Surrogate-model predictions

ML-HSE predicts that a Lu–La defect pair (LuGa–LaGa) in wurtzite GaN in P63mc (remark: shallow levels aren't counted) has a (+1/0) charge transition level above the VBM of 0.23 eV.